Crystal  Symmetry  Case  Functional  Remark  Result
AgTlLi₂F₆  P4̄  -  ML-DFT (r2SCAN)  -  enthalpy of formation -2.29 eV per atom
TiMgCu₂S₄  P4̄2m  -  ML-r2SCANh  -  high-frequency dielectric constant 5.65
Nb2RhSe6  C2/m  (201) surface  ML-r2SCAN+rVV10  -  surface energy γ 0.25 J m⁻²
PrBi4Ag3Te8O32  P-1  -  ML-hybrid DFT (HSE06)  4f levels left out  estimated band gap 2.47 eV
AgNS (100)  Pnma  -  an ML model of the study of adsorption in HSE06+D4 (starting from r2SCAN+rVV10's structures)  -  ΔE_ads(CO) at the HSE06-D4 level -0.32 eV
VCoSi/ZnS (110) Schottky contact  -  -  ML-r2SCAN with HSE06 band edges  this method failed a lab check  n-type SBH 1.40 eV
a-SiO₂ covered by crystalline PtAl  -  -  ML-DFT (r2SCAN)  a learned potential made the glass; this method failed a lab check  Φm,eff 4.29 eV
YGaB₂O₆  R3̄  -  ML-DFT (r2SCAN)  -  r2SCAN electronic dielectric constant 3.33
Sr3In2O6  Imm2  -  ML-DFT (r2SCAN)  -  static k value 16.3
Tl₃ScPuYTe₆  P2₁/c  neutral tellurium vacancy defect, Te-rich  ML-r2SCAN+rVV10  -  defect formation energy 3.16 eV
ScCu₂Cl₅  C2/c  -  ML-DFT (r2SCAN)  without LO-TO splitting  highest optical phonon frequency at Γ 342 cm-1
Ni₅Ga₃/BP (001) Schottky contact  -  -  ML-DFT (r2SCAN)  -  specific interface energy γi 1.17 J m⁻²
Ag₅Cu₂GaSb₂Te₂O₈  P1̄  -  ML-GW (G0W0@HSE06)  -  estimated band gap 0.76 eV
AuH₁₀C₁₀P₂O₂I  C2  -  ML-r2SCAN+rVV10  without LO-TO splitting  highest optical phonon frequency at Γ 3381 cm-1
amorphous Hf–Nb–La–Ba–O (18.4 at.% Hf, 8 at.% Nb, 5 at.% La, 2 at.% Ba and 66.5 at.% O)  -  -  ML-r2SCAN+rVV10  a learned potential made the glass  mass per unit volume 7.37 g/cm³
trigonal MgBr₂ (0001) deposited on cubic Si (110)  -  -  ML-r2SCAN+rVV10  this method failed a lab check  ideal work of separation (W_sep) 0.18 J m⁻²
amorphous PS₄  -  -  ML-r2SCAN+rVV10  a learned potential made the glass  formation energy per atom (E_form) -0.09 eV per atom
GaCo₂Ti₂ (100)  P4/mbm  -  ML-DFT-LDA  -  vacuum work function 4.17 eV
Tl₃Pu₄Li₂Na₂F₂₀  P1̄  -  ML-r2SCAN, quasi-harmonic to first order  -  average linear CTE at 300 K (r2SCAN) 24.0 ppm/K
InCd₂AgS₄  I4̄2m  manganese at the indium position  ML-hybrid DFT (HSE06)  further charges may be stable  (-/0) defect level above the top of the valence band 0.51 eV
Sr₈H₃N₄F (0001)  R3̄m  -  ML-DFT (r2SCAN)  -  surface energy γ 0.46 J m⁻²
MgBa₃O₅  P4/ncc  neutral oxygen vacancy defect, O-rich  ML-r2SCAN+rVV10  -  defect formation energy 0.77 eV
Nb₆ScB₁₈Br₂ (321)  Im3̄m  -  ML-DFT (r2SCAN)  -  vacuum work function 4.44 eV
Ba2PdPH  P21/m  (201) surface  ML-r2SCAN+rVV10  -  IP 2.86 eV
CaAu₅/β-Ga₂O₃ (2̄01) Schottky contact  -  -  ML-r2SCAN with HSE06 band edges  this method failed a lab check  n-type SBH 0.23 eV
CdSe₁₋ₓTeₓ (x = 0.0625)/In₀.₅₆₂₅Ga₀.₄₃₇₅As₀.₂₅Sb₀.₇₅ heterostructure grown on GaAs₀.₀₆₂₅Sb₀.₉₃₇₅(001)  -  -  ML-HSE06 + SOC  this method failed a lab check  electron barrier from CdSe₀.₉₃₇₅Te₀.₀₆₂₅ into In₀.₅₆₂₅Ga₀.₄₃₇₅As₀.₂₅Sb₀.₇₅ 0.23 eV
Sc4N3  R-3m  -  ML-DFT (r2SCAN)  -  bulk resistivity at room temperature 21.8 micro-ohm cm
interface between CoAl (110) and wolframite-structured MgWO₄ (010)  -  -  ML-r2SCAN+rVV10  this method failed a lab check  separation work 0.73 J m⁻²
Ag2CdSiSe4  Pmn21  (010) surface, from the bulk band edges  ML-hybrid DFT (HSE06)  -  IP 5.74 eV
hexagonal CdS (101̄0)/cubic Rb₂S (111) stack  -  -  ML-r2SCAN+rVV10 with HSE06 band edges  -  hole barrier from CdS into Rb₂S -0.57 eV
P63/mmc SrCuAs(10-10) on Pnnm InS(101)  -  -  ML-r2SCAN+rVV10  this method failed a lab check  ideal work of separation (W_sep) 0.94 J m⁻²
a-ZrO₂ covered by Fe₃Cd  -  -  ML-DFT (r2SCAN)  a learned potential made the glass  rigid work of separation 0.70 J m⁻²